Machine-learning estimates, not calculations

TiAl(001) on Ni₃S₂(101̄1) by ML-estimated r²SCAN+rVV10 => separation work 4.11 J m-2